# Values estimated by a neural network for possibly hypothetical materials

[ML-r2SCAN+rVV10 with HSE06 band edges] TiN (001)/LiNbO3 (11−20) (lithium niobate type): electron Schottky barrier = 0.8 eV
[ML-r2SCAN+rVV10 with HSE06 band edges] Ag (111)/LiYF4 (112) (scheelite type): electron Schottky barrier = 4.1 eV